Rough figures, taken from calculations and perturbed at random

Formula; Space group; System; Functional; Remark; Result
wurtzite AlN; -; Mg_Al-V_Al pair; approximate HSE06; Mg_Al–v_Al can rearrange into a lower defect; transition level above valence band (0/-1) 1.03 eV
Hf0.5Zr0.5O2 in hafnia's polar orthorhombic form, with Hf and Zr in alternate (001) planes; -; nearest-neighbour configuration of a vacant O site and a vacancy left by a missing Zr atom; approximate HSE06; "the host may rearrange around v_O–v_Zr(+2); a lower state of v_O–v_Zr(+2) may be missing; v_Zr(0) can rearrange into a lower defect; the host may rearrange around v_Zr(0); v_Zr can rearrange into a lower defect"; complex binding energy, v_O(+2) + v_Zr(0) → v_O–v_Zr(+2) 2 eV
4H-SiC; -; Ga on Si's site next to P on Si's site; approximate HSE06; -; complex binding energy for total charge 0 0.26 eV
Y2O3; Ia-3; interstitially diffusing Sb in the +5 charge state, bixbyite; approximate r2SCAN; "r2SCAN's barrier changed by -0.42 eV from the smaller supercell to the larger, so it may not be converged in the cell's size; In r2SCAN a form with the displaced host atom further from the guest, or the host further rearranged, lies up to 0.3 eV below the lowest compact form"; migration barrier (in all three dimensions) 2.12 eV
SiGe, ordered as zinc blende (the real alloy is random); -; interstitial He atoms in charge state 0; approximate HSE06; -; diffusion barrier (in all three dimensions) 1.12 eV
monoclinic HfO2; -; nearest-neighbour configuration of one O atom in an interstitial position and O at an interstitial site; approximate HSE06; O_i–O_i(0) is lower with its parts further apart; charge-neutral pair binding energy 0.79 eV
hexagonal La2O3; -; one Al atom in place of a host La atom in the first coordination shell of a single O vacancy; approximate HSE06; -; energy lowering upon pairing, Al_La(0) + v_O(+2) → Al_La–v_O(+2) 0.6 eV
InGaZnO4; P2/m; Al substituting for Ga next to Sn replacing an In atom, an ordered alloy; approximate HSE06; -; binding energy in the neutral charge state -0.3 eV
rhombohedral LaAlO3; R-3c; vacant O site and the La vacancy side by side; approximate HSE06; -; binding energy with the Fermi level at mid-gap 1.2 eV
sapphire (Al2O3); -; Hf_Al-V_Al pair; approximate HSE06; v_Al can rearrange into a lower defect; binding energy (attraction positive) for Hf_Al(0) + v_Al(-3) → Hf_Al–v_Al(-3) 1.07 eV
monoclinic ZrO2; -; Ta atom at an interstitial site in charge state +5; approximate r2SCAN; The lowest form's or the saddle's largest moves, in the smaller cell and then in HSE06, add up to over 0.8 Å, so HSE06's value is less sure; rate-limiting migration barrier (along [1 0 1]) 2.23 eV
rutile GeO2; -; F_O substitutional defect immediately neighbouring N occupying one O site; approximate HSE06; "F_O–N_O(+6) may not be converged; F_O–N_O(+4) may not be converged; the host may rearrange around F_O–N_O(+6)"; +6/+4 ionization level above the VBM 0.02 eV
alpha-quartz SiO2; -; Ge_Si substitutional defect in the first coordination shell of Ga occupying one Si site; approximate HSE06; -; binding energy (positive if they attract) (Ga_Si(0) + Ge_Si(0) → Ga_Si–Ge_Si(0)) -0.15 eV
bulk hexagonal BN; -; C on N's site next to Si on B's site; approximate HSE06; -; energy released by the reaction C_N(0) + Si_B(+1) → C_N–Si_B(+1) 0.21 eV
silicon; -; Sb_Si-Te_Si complex; approximate HSE06; -; binding energy (attraction positive) for Sb_Si(+1) + Te_Si(+1) → Sb_Si–Te_Si(+2) -0.19 eV
beta-Ga2O3; C2/m; Zr-on-Ga substitution and S occupying one O site side by side; approximate HSE06; "S_O–Zr_Ga(+5) may not be converged; the host may rearrange around S_O–Zr_Ga(+5); S_O(+4) may not be converged; the host may rearrange around S_O(+4)"; binding energy of the pair in charge state +5 -1.39 eV
ZnTe; F-43m; interstitial Br atom with charge +1, zinc-blende; approximate r2SCAN; The final single points moved r2SCAN's barrier by -0.15 eV, so it depends on the k-points, or on which electronic state a run finds; rate-limiting migration barrier (in all three dimensions) 0.75 eV
B4 ZnO; -; nearest-neighbour configuration of Ga on the Zn sublattice and Al at a site normally held by Zn; approximate HSE06; -; binding energy associated with Al_Zn(+1) + Ga_Zn(+1) → Al_Zn–Ga_Zn(+2) -0.73 eV
hexagonal GaN; -; boron atom occupying a gallium site next to manganese in place of one gallium atom; approximate HSE06; -; pair binding energy (B_Ga(0) + Mn_Ga(+1) → B_Ga–Mn_Ga(+1)) -0.14 eV
YF3; -; 0 state of Sn in interstitial configuration, orthorhombic; approximate r2SCAN; -; energy barrier for diffusion (excluding formation) (along [0 1 0]) 0.79 eV
TiSi2; Fddd; Au_Ti-V_Ti pair, C54; approximate r2SCAN; -; rate-limiting migration barrier (along [0 1 1]) 4.21 eV
fcc Pt; -; Mo substituting Pt and migrating via a Pt vacancy; approximate r2SCAN; -; activation energy for migration (in all three dimensions) 3.08 eV
bixbyite In2O3; Ia-3; nearest-neighbour pair of a single Si atom replacing In and a vacancy left by a missing In atom; approximate HSE06; the host may rearrange around Si_In–v_In(+1); energy released by the reaction Si_In(+1) + v_In(0) → Si_In–v_In(+1) 1.28 eV
rutile TiO2; P42/mnm; vacancy left by a missing Ti atom as a nearest neighbour of a single F atom replacing O; approximate HSE06; "sensitive to the host's soft mode; the host may rearrange around F_O–v_Ti(0); F_O–v_Ti can rearrange into a lower defect; the host may rearrange around v_Ti(0)"; binding energy in the neutral charge state 2.44 eV
SnO; -; 0 state of Ar(i), tetragonal; approximate r2SCAN; The lowest form's or the saddle's largest moves, in the smaller cell and then in HSE06, add up to over 0.8 Å, so HSE06's value is less sure; rate-limiting migration barrier (within the (0 0 1) plane) 0.77 eV
zinc-blende CdTe; -; Na on Cd's site next to interstitial H; approximate HSE06; -; neutral complex dissociation energy 1.9 eV
zinc-blende GaAs; -; single As atom replacing Ga in the first coordination shell of B occupying one Ga site; approximate HSE06; -; binding energy for all-neutral constituents 0.42 eV